monoclinic La₄N₂Te₂Se in C2/m, no. 12
functional: ML-r2SCAN and r2SCAN+rVV10
ε_ion: 12.2